Values estimated by a neural network for materials that may not exist:

ML-DFT (PBEsol) run on AlCaAgF6 in No. 19, (012) surface finished: surface energy per unit area = 0.5 J/m2